Machine-learning estimates, not calculations

surrogate r2SCAN+rVV10 run on KMgH3(110) with a Hf2S(10-10) overlayer (remark: this method failed a lab check: work of separation) finished: work of separation W_sep = 1.38 J m⁻²